Machine-learning estimates (not first-principles results).

crystal  space group  system  theory  remark  transition level above valence band (0/-1) [eV]
tetragonal Cu2ZnSiS4  I-42m, No. 121  Al-on-Zn substitution  ML-HSE06  further charges may be stable  2.47
monoclinic NiSnF6  P2/c, No. 13  Pm-on-Ni substitution  ML-r²SCAN+rVV10 with HSE06 band edges  further charges may be stable; 4f levels left out  4.87
monoclinic HgBe2Se3  Cc, No. 9  missing Be atom  ML-r²SCAN with HSE06 band edges  further charges may be stable  0.57
orthorhombic BaIn2Se4  Fddd, No. 70  Mg-on-In substitution  ML-HSE06  further charges may be stable  0.42